# ML estimates

* AgS (C2/m, no. 12): ML-DD-r²SCANH with spin-orbit coupling predicted band gap E_g 0.87 eV
* a-(Sc2O3)0.389(HfO2)0.611: ML-r²SCAN+rVV10 (remark: a learned potential made the glass) density 6.61 g cm⁻³
* Rb2BaSn2O6 (I4/mmm, no. 139): ML-r²SCAN bulk elastic modulus 80 GPa
* CaGa2SnSe6 (P21/c): ML-HSE high-frequency dielectric constant 6.81